{"formula": "melt-quenched amorphous silver-silicon (80 at.% Ag and 20 at.% Si)", "xc": "ML-r2SCAN+rVV10", "remark": "a learned potential made the glass", "Young's modulus E [GPa]": 61}
{"formula": "amorphous Co65B30Ni5", "xc": "ML-r2SCAN", "remark": "a learned potential made the glass; the modulus is about 15% above a fully relaxed glass's", "Young's modulus E [GPa]": 199}
{"formula": "glassy Ta0.42Hf0.33Al0.25Ox", "xc": "ML-r2SCAN+rVV10", "remark": "a learned potential made the glass", "Young's modulus E [GPa]": 119}
{"formula": "glassy ZrPOx (Zr:P = 80:20)", "xc": "ML-r2SCAN+rVV10", "remark": "a learned potential made the glass", "Young's modulus E [GPa]": 112}
{"formula": "glassy Y–H (72 at.% Y and 28 at.% H, density 1.743 g/cm³)", "xc": "ML-r2SCAN+rVV10", "remark": "a learned potential made the glass", "Young's modulus E [GPa]": 42.2}
{"formula": "glassy B0.69Te0.18Si0.13Ox", "xc": "ML-r2SCAN+rVV10", "remark": "a learned potential made the glass", "Young's modulus E [GPa]": 36.7}
{"formula": "glassy Zr0.68Ta0.32Ox", "xc": "ML-r2SCAN+rVV10", "remark": "a learned potential made the glass", "Young's modulus E [GPa]": 125}
{"formula": "glassy Si0.58La0.16B0.13Ta0.13Ox", "xc": "ML-r2SCAN+rVV10", "remark": "a learned potential made the glass", "Young's modulus E [GPa]": 61}
{"formula": "glassy Zr0.61P0.19B0.11Ge0.09Ox", "xc": "ML-r2SCAN+rVV10", "remark": "a learned potential made the glass", "Young's modulus E [GPa]": 96}
{"formula": "glassy SiBaOx (Si:Ba = 78:22)", "xc": "ML-r2SCAN+rVV10", "remark": "a learned potential made the glass", "Young's modulus E [GPa]": 56}
{"formula": "glassy Al0.41Ca0.31Si0.28Ox", "xc": "ML-r2SCAN+rVV10", "remark": "a learned potential made the glass", "Young's modulus E [GPa]": 87}
{"formula": "glassy Si0.54Ta0.36Hf0.1Ox", "xc": "ML-r2SCAN+rVV10", "remark": "a learned potential made the glass", "Young's modulus E [GPa]": 72}
{"formula": "glassy Ti0.42Hf0.36La0.22Ox", "xc": "ML-r2SCAN+rVV10", "remark": "a learned potential made the glass", "Young's modulus E [GPa]": 117}
{"formula": "glassy Ge–Sb–Te (25 at.% Ge, 26 at.% Sb and 49 at.% Te)", "xc": "ML-r2SCAN+rVV10", "remark": "a learned potential made the glass", "Young's modulus E [GPa]": 24.6}
{"formula": "amorphous Ta76Ga22Al2 oxide", "xc": "ML-r2SCAN+rVV10", "remark": "a learned potential made the glass", "Young's modulus E [GPa]": 89}
{"formula": "amorphous La55N40B5 oxynitride with 15% N", "xc": "ML-r2SCAN+rVV10", "remark": "a learned potential made the glass", "Young's modulus E [GPa]": 65}